Approximate values: calculated results with some random noise added.

Our approximate DFT (r2SCAN) estimate of the [0 0 1] migration barrier for Mg migration by the interstitial mechanism in ZrSiO4 (I41/amd, zircon-type, charge +2) is about 0.47 eV.
We report the approximate hybrid DFT (HSE06) barrier to migration along the (0 0 1) plane for interstitial palladium diffusion in hexagonal boron nitride (q = 0) as 0.0 eV.
According to approximate DFT (r2SCAN), the barrier to migration along the (0 0 1) plane for interstitial iron diffusion in hexagonal boron nitride (q = 0, unpaired electrons: 2) equals 0.71 eV.
With the approximate hybrid DFT (HSE06) functional, the 3D migration barrier for interstitial indium diffusion in garnet Y3Al5O12 (q = +1) works out to 0.53 eV.
We report the approximate hybrid DFT (HSE06) 3D migration barrier for He migration by the interstitial mechanism in Cu2O (Pn-3m, cuprite, charge 0) as 0.1 eV.
Note on diffusion of the Ca_Zn-V_Zn complex in wurtzite zinc(II) oxide (q = -2): barrier to migration along the (0 0 1) plane with approximate hybrid DFT (HSE06) is about 1.12 eV.
For F migration by the vacancy mechanism in Al2O3 (C2/m, θ-phase, on O's site, paired with a vacancy of O, charge +1) (remark: At the highest saddle the closed shell isn't the lowest electronic state), the [0 1 0] migration barrier expected from approximate hybrid DFT (HSE06) is 3.43 eV.
If you need the barrier to migration along the (0 0 1) plane for Pd migration by the interstitial mechanism in InGaAs2 (P-4m2, ordered zinc-blende, charge 0), approximate hybrid DFT (HSE06) gives 0.04 eV.
At the approximate DFT (r2SCAN) level, the 3D migration barrier for interstitial sodium diffusion in rocksalt magnesia (q = +1) is 0.1 eV.
Here the [0 0 1] migration barrier for interstitial zinc diffusion in rutile germanium oxide (q = +2) is given by approximate hybrid DFT (HSE06) as about 0.53 eV.
Using approximate hybrid DFT (HSE06), we find that the barrier to migration along the (0 0 1) plane for Pd migration by the interstitial mechanism in MoS2 (P63/mmc, bulk 2H, charge 0) is 1.0 eV.
As for interstitial bromine diffusion in wurtzite beryllia (q = -1), the 3D migration barrier with approximate DFT (r2SCAN) comes out at about 2.68 eV.
